A fitted model's guesses for known or invented materials (not calculations)

Q: What does ML-r2SCAN give for a Pb$_3$Co electrode on ZrO$_2$ (remark: a learned potential made the glass; this method failed a lab check)?
A: The effective metal work function is 4.2 eV.

Q: What does ML-r2SCAN give for a crystalline HfTaC$_2$ electrode on ZrO$_2$ (remark: a learned potential made the glass; this method failed a lab check)?
A: The effective metal work function is 3.8 eV.

Q: What does ML-r2SCAN give for a largely disordered HfNi electrode on HfO$_2$ (remark: a learned potential made the glass; this method failed a lab check)?
A: The effective metal work function is 3.6 eV.

Q: What does ML-r2SCAN give for Mg3Ni on amorphous Al2O3 (remark: a learned potential made the glass; this method failed a lab check)?
A: The effective metal work function is 3.4 eV.

Task: estimate the ML-r2SCAN result for AlTa on amorphous ZrO2 with 7 O/nm² between them (remark: a learned potential made the glass; this method failed a lab check).
Answer: effective metal work function 3.7 eV

Q: What does ML-r2SCAN give for a crystalline ReTc electrode on HfO$_2$, interfacial oxygen 2 nm⁻² (remark: a learned potential made the glass; this method failed a lab check)?
A: The effective metal work function is 4.5 eV.

Q: What does ML-r2SCAN give for a crystalline W$_3$MoC$_4$ electrode on Al$_2$O$_3$, interfacial oxygen 2 nm⁻² (remark: a learned potential made the glass; this method failed a lab check)?
A: The effective metal work function is 5.0 eV.

Q: What does ML-r2SCAN give for a crystalline CrNb electrode on Al$_2$O$_3$ (remark: a learned potential made the glass; this method failed a lab check)?
A: The effective metal work function is 3.9 eV.

Q: What does ML-r2SCAN give for MgRe on amorphous HfSiO4 (remark: a learned potential made the glass; this method failed a lab check)?
A: The effective metal work function is 3.7 eV.

Task: estimate the ML-r2SCAN result for a Cu$_3$Sn electrode on Al$_2$O$_3$ (remark: a learned potential made the glass; this method failed a lab check).
Answer: effective metal work function 4.3 eV

Task: estimate the ML-r2SCAN result for a crystalline Hf$_3$Pd electrode on Al$_2$O$_3$, interfacial oxygen 4.5 nm⁻² (remark: a learned potential made the glass; this method failed a lab check).
Answer: effective metal work function 3.6 eV

Q: What does ML-r2SCAN give for a Ti$_3$Mn electrode on SiO$_2$ (remark: a learned potential made the glass; this method failed a lab check)?
A: The effective metal work function is 3.7 eV.